Ca3Al3NbSi2O14 (P321), Mn on Nb's site, in the growth that favours it most; ML-r2SCAN with HSE06 band edges (remark: further charges may be stable); defect formation energy of the -1 charge state for EF at the valence band edge: 2.7 eV
Ta4Fe5Ni (P4/mmm, No. 123); ML-r2SCAN; C13: 139 GPa
MgPTlH6 (P312, No. 149); ML-r2SCAN shifted to the HSE06 gap with spin–orbit coupling; c-axis refractive index at 589 nm: 2.2
P4/nmm BiOF(001) with a Pm-3m ZrRu(100) overlayer; ML-r2SCAN+rVV10 with HSE06 band edges (remark: this method failed a lab check); p-type SBH: 3.6 eV
Fe5Ga2Si (I4/mmm, No. 139), neutral missing silicon atom (v_Si), Si-rich regime; ML-r2SCAN; ΔM_tot: 1.1 μB
Au2In2Se3S (C2, No. 5); ML-r2SCAN with spin–orbit coupling; valence-band spin splitting: 50.0 meV
TbNiIrGa2 (P42/mnm); ML-r2SCAN; electronic density of states N(EF) with SO coupling: 0.50 per eV per atom
MgWSiO6 (P312, No. 149); ML-r2SCAN; maximum shear piezoelectric charge constant: 9 pC/N